Surrogate-model predictions for known or invented materials (not first-principles results)

Calculations on Ba$_{3}$Cu$_{4}$Ru$_{2}$ (space group C2/m) with ML-r²SCAN yield a second-order elastic constant C$_{44}$ of 19.3 GPa.
Calculations on Sc$_{2}$PtAu (space group Fm$\bar{3}$m) with ML-r²SCAN yield a second-order elastic constant C$_{44}$ of 45.5 GPa.
Calculations on KSrBiF6 (space group P21/c) with ML-r2SCAN+U yield a second-order elastic constant C$_{44}$ of 24.6 GPa.
Calculations on LaGaSnPt (space group Pbam) with ML-r²SCAN yield a second-order elastic constant C$_{44}$ of 46.4 GPa.
Calculations on Ir6Ag2O (space group Fm-3m) with ML-r²SCAN yield a second-order elastic constant C$_{44}$ of 111.3 GPa.
Calculations on CrTaO$_{4}$ (space group Cmmm) with ML-r2SCAN+U yield a second-order elastic constant C$_{44}$ of 106.2 GPa.
With ML-r²SCAN, we obtain for La$_{4}$In$_{2}$N (space group I4/mmm) a second-order elastic constant C$_{44}$ of 16.6 GPa.
With ML-r²SCAN, we obtain for RbZnSi$_{2}$ (space group Cmcm) a second-order elastic constant C$_{44}$ of 23.1 GPa.
Calculations on Ni$_{2}$Au$_{7}$ (space group P2$_{1}$) with ML-r²SCAN yield a second-order elastic constant C$_{44}$ of 33.2 GPa.
Calculations on CaY$_{3}$Pd (space group Cmmm) with ML-r²SCAN yield a second-order elastic constant C$_{44}$ of 18.2 GPa.
With ML-r²SCAN, we obtain for ZrPdCu$_{2}$ (space group R$\bar{3}$m) a second-order elastic constant C$_{44}$ of 37.6 GPa.
Calculations on Mn$_{3}$NiSn$_{2}$GeO$_{13}$ (space group P6$_{3}$mc) with ML-r2SCAN+U yield a second-order elastic constant C$_{44}$ of 77.5 GPa.